| compound | functional | remark | Φ_m,eff [eV] |
|---|---|---|---|
| Hf3Ru on amorphous Al2O3 | ML-r2SCAN | a learned potential made the glass; this method failed a lab check | 3.7 |
| crystalline Ti3VN4 on amorphous ZrO2 | ML-r2SCAN | a learned potential made the glass; this method failed a lab check | 3.7 |
| NbCu/amorphous SiO2 interface | ML-r2SCAN | a learned potential made the glass; this method failed a lab check | 4.0 |
| W3Tc/amorphous Al2O3 interface | ML-r2SCAN | a learned potential made the glass; this method failed a lab check | 4.1 |
| crystalline Zr3TaC4/amorphous HfSiO4 interface | ML-r2SCAN | a learned potential made the glass; this method failed a lab check | 4.4 |
| largely disordered Pb3Ti on amorphous HfO2 | ML-r2SCAN | a learned potential made the glass; this method failed a lab check | 3.8 |
| Ti3Ba/amorphous HfSiO4 interface | ML-r2SCAN | a learned potential made the glass; this method failed a lab check | 3.6 |
| La3Zr/amorphous HfSiO4 interface | ML-r2SCAN | a learned potential made the glass; this method failed a lab check | 3.7 |